Q: What does ML-rev-vdW-DF2 give for rhombohedral Li₂Sn₃S₄ [No. 166]?
A: The enthalpy of formation is -0.73 eV atom⁻¹.